Estimated by a model fitted to DFT

Cu2O (space group Pn-3m), Mn migration by the interstitial mechanism, cuprite, charge +1 / estimated r²SCAN / migration barrier 0.61 eV